Estimated by a model fitted to DFT

With ML-estimated r2SCAN+rVV10, we obtain for Im-3m W(110) on I-42m Cu2CdSnTe4(101) (remark: this method failed a lab check: work of separation) a work of separation of 2.46 J/m².